Estimates for ideal, clean interfaces

compound  functional  remark  work of separation [J/m²]
fcc Ag(111) covered by hexagonal TaSi2(0001)  ML-r²SCAN+rVV10  -  2.5
hexagonal K3P(0001) covered by cubic Ir(100)  ML-r²SCAN+rVV10  this method failed a lab check: work of separation  1
PbFCl-type LaSF(001) covered by cubic Li2Te(111)  ML-r²SCAN+rVV10  -  0.5
tetragonal Pb2ZrTiO6(100) [perovskite (110)] covered by half-Heusler VFeSb(110)  ML-r²SCAN+rVV10  -  2